Surrogate-model predictions for real and hypothetical materials.

compound & space group & system & functional & remark & result \\
\hline
ZrIn$_{3}$Ga$_{3}$Au$_{9}$ & P$\bar{3}$1c & - & ML-r2SCAN & - & estimated band gap 0.0 eV \\
LaYAl$_{2}$O$_{6}$(02$\bar{2}$1) & R32 & - & ML-r2SCAN & - & IP 6.4 eV \\
Hf$_{2}$Ti$_{3}$GeO$_{12}$(001) & Pc & - & ML-r2SCAN & - & IP 7.8 eV \\
GaS monolayer supported on Os(10$\bar{1}$0) & - & - & ML-r2SCAN+rVV10 with HSE06 band edges & this method failed a lab check & n-type Schottky barrier 0.9 eV \\
K$_{2}$CeSb$_{2}$S$_{6}$ & C2/m & - & ML-r2SCAN & - & static ε$_{r}$ 31 \\
BaMg2O3 & C2/m & - & ML-r2SCAN & - & static ε$_{r}$ 19 \\
Ru$_{2}$TlP$_{2}$ & I4/mmm & - & ML-r2SCAN & - & estimated band gap 0.0 eV \\
Pd$_{3}$Sn$_{2}$Se$_{2}$(20$\bar{2}$5) & R$\bar{3}$m & - & ML-r2SCAN+rVV10 & - & surface formation energy 0.8 J/m2 \\
RbYS2 & R-3m & Ba on Rb's site, in the growth that favours it most & ML-r2SCAN+rVV10 with HSE06 band edges & further charges may be stable & ΔH$_{f}$ (E$_{F}$ = E$_{VBM}$ + E$_{g}$/2) -0.9 eV \\
In$_{2}$GeSe & I$\bar{4}$2d & H interstitial & ML-r2SCAN+rVV10 with HSE06 band edges & further charges may be stable & charge-state transition level (+/0) referenced to the VBM 0.5 eV \\
Cs$_{2}$SrU$_{2}$O$_{7}$ & P2/c & - & ML-r2SCAN & - & estimated band gap 1.5 eV \\
Li$_{2}$BaCu$_{2}$P$_{2}$ & R$\bar{3}$m & - & ML-r2SCAN & - & enthalpy of formation -0.7 eV atom⁻¹ \\